Neural-network predictions for known or invented materials:

According to ML-r²SCAN, a (010)-oriented Ca2ScAlO5 surface (Pnma, orthorhombic) has a specific surface energy of 1.42 J m-2.
According to ML-HSE06, Al4As2Se3 (Cm, monoclinic) has a predicted E_gap of 2.22 eV.
At the ML-r²SCAN level, a (001)-oriented sodium pyrosulphate surface (P-1, triclinic) (from the bulk band edges) shows a valence band maximum below the vacuum level of 7.97 eV.
According to ML-r2SCAN+rVV10 with HSE06 band edges, the interface between Re(0001) and PbWO4(001) has a φBn of 1.53 eV.